ML estimates for real and hypothetical materials:

orthorhombic Hf3Ga2Co10BiPd12 (Pmmm) | ML-PBEsol | ΔH_f -0.30 eV per atom
Rb2Na4Cd9S18 (P-1) | ML-r2SCAN | bulk modulus 32.7 GPa
Rb2S(111) [Fm-3m]/TbZn(100) [Pm-3m] interface | ML-r²SCAN+rVV10 (remark: this method failed a lab check) | interface separation energy 0.68 J m-2
hexagonal La3BeAlS7 (P6_3) | ML-r2SCAN | m_h* 1.10 m0